Surrogate-model predictions

compound; method; remark; ideal work of separation [J m⁻²]
TbZn(100)/Ga2AsP(100) [zincblende (110)] junction; ML-predicted r²SCAN+rVV10; this method failed a lab check: work of separation; 2.3